Values estimated by a neural network for materials that may not exist (not first-principles results).

crystal; symmetry; system; theory; remark; result
LaDy3S6; P21/m, No. 11; S antisite on the La site, in the growth that favours it most; ML-r2SCAN+rVV10 with HSE06 band edges; further charges may be stable; formation energy with Fermi level in mid gap 1.95 eV
La3AsS6; Cmc21, No. 36; La interstitial, in the growth that favours it most; ML-r2SCAN+rVV10 with HSE06 band edges; further charges may be stable; formation energy with Fermi level in mid gap 3.05 eV
vanadium pentoxide (V2O5); C2/m, No. 12; Mo incorporated on the vanadium sublattice, in the growth that favours it most; ML-r2SCAN with HSE06 band edges; further charges may be stable; formation energy with Fermi level in mid gap -0.91 eV
CBTS (BaCu2SnS4); Ama2, No. 40; Cu antisite on the Ba site; an ML model of the study of a defect (r2SCAN+rVV10, against HSE06's band edges); further charges may be stable; defect's formation energy in mid-gap, under the growth that favours it 1.27 eV